Te migration by the interstitial mechanism in CaAg2TeSe [Cm] (path: the easiest) was studied in ML-HSE06 on a learned potential's paths, where its migration barrier equals 0.26 eV.